Estimates from a network trained on simulations for known or invented materials (not first-principles results).

Q: What does ML-DFT (r2SCAN) give for LaGaO (P4/nmm, No. 129) (remark: without LO-TO splitting)?
A: The highest Γ-point phonon frequency is 430 1/cm.

Task: estimate the ML-r2SCAN+rVV10 with HSE06 band edges result for a K2HgO2(001)/BaSiF6(10-10) stack.
Answer: valence band offset (film relative to the substrate) 5.63 eV

Q: What does ML-RPBE give for the (001) face of Bi2S (P4/nmm, No. 129)?
A: The DFT-RPBE adsorption energy E_ads of H is 0.79 eV.

Task: estimate the ML-r2SCAN+rVV10 with HSE06 band edges result for an α-W(100) contact to ThS2(100) (remark: this method failed a lab check).
Answer: ΦBn -0.04 eV